Output of a DFT surrogate:

Compound & Space group & Method & ΔH$_{f}$ [eV per atom] \\
\hline
trigonal NaTi$_{2}$O$_{2}$N & P$\bar{3}$m1, No. 164 & ML-r2SCAN meta-GGA & -2.5 \\
monoclinic Ra$_{2}$PrGd$_{4}$SbO$_{11}$ & Cc, No. 9 & ML-r2SCAN meta-GGA & -3.2 \\